Estimated by a model fitted to DFT

monoclinic Pt$_3$Si(10$\bar{1}$) on a cubic Li$_2$Te(110) substrate; ML-r²SCAN+rVV10 (remark: this method failed a lab check: work of separation); work of separation: 1.23 J/m^2
Pm-3n W(111) on P63/mmc Mg(10-11); ML-r²SCAN+rVV10; work of separation: 3.24 J/m^2
P4/mbm Ta3B2(110) on I41/a BaAu2O4(112); ML-r²SCAN+rVV10 (remark: this method failed a lab check: work of separation); work of separation: 6.88 J/m^2
orthorhombic Nb$_2$B$_3$(111) on a rhombohedral Bi(01$\bar{1}$2) substrate; ML-r²SCAN+rVV10; work of separation: 1.85 J/m^2